SnPd5Au3Se3 (Cc) / ML-r2SCAN / plasma frequency: 2.5 eV
hexagonal C (carbon) (P6_3/mmc), dilute limit of Ac doping / ML-r2SCAN+rVV10 / heat of solution from its element: 7.1 eV
hexagonal As3FeInSe7 (P6_3), T = 300 K / ML-r2SCAN / isotopically pure lattice thermal conductivity: 0.6 W/(m K)
monoclinic MgCd2V2O8 (P2_1/c) / ML-HSE06 / predicted band gap: 4.6 eV